None of the values below was calculated or measured; each is a machine-learned estimate of what the named method would yield. Some random noise has been added.

We consider a single beryllium atom replacing Si at the buried interface of ZrRh₃ (relaxed from COD 1539035)-covered Si(100) (remark: an idealized interface), for which the estimated DFT-r2SCAN interface segregation energy (lowest-energy interface site minus semiconductor bulk site) is -2.29 eV.
The predicted relaxed film-substrate work of separation for the Co(0001)/WSi₂(001) (molybdenum disilicide type) boundary decorated with chlorine at an areal density of 13.0 nm^-2 (remark: not checked against measurements), using estimated DFT-r2SCAN, is 2.57 J m⁻².
Modelling a vacancy of O next to N on O's site in ZrSiO4 (I41/amd) with estimated DFT-HSE06, one finds that the pair binding energy (positive = bound) for neutral defects is 2.7 eV.
Going by estimated DFT-r2SCAN, the interfacial segregation energy for an interface between HfIr₃ (relaxed from COD 1522740) and SiGe(110) containing an interstitial sulfur atom (remark: an idealized interface) should be about -2.4 eV.
For the total binding energy for a dopant-vacancy complex of composition SSb2V in diamond-cubic germanium (remark: all defects neutral), the estimated DFT-HSE06 value is 5.4 eV.
We report the estimated DFT-r2SCAN bulk-to-interface segregation energy for Au (fcc) on Si(110) with an interstitial manganese atom at the interface (remark: an idealized interface) as -1.3 eV.
If estimated DFT-HSE06 is used for the F_O–S_i center in orthorhombic Hf1 O2 (Pca21), the resulting complex binding energy (positive means attraction) for neutral pair from neutral constituents is 3.2 eV.
Our estimated r2SCAN+rVV10 estimate of the interfacial work of separation (both surfaces relaxed, impurity retained by the one that binds it more strongly) for the CuAu(101)/TaC(001) (rock salt type) stack with oxygen impurities at 5.0e14 cm⁻² between the layers (remark: this method has passed no lab check, and failed one on pairs that react) is 1.2 J m⁻².
We consider antimony on a host lattice site at the Si(100) face beneath a layer of TaB₂ (remark: an idealized interface), for which the estimated DFT-r2SCAN solute segregation energy (energy with the dopant at its preferred interface site less that with it in the semiconductor) is -0.4 eV.
